1. In2Mg3Ba2 (131) (C2/m): ML-DFT-r2SCAN surface energy per unit area 0.56 J m⁻²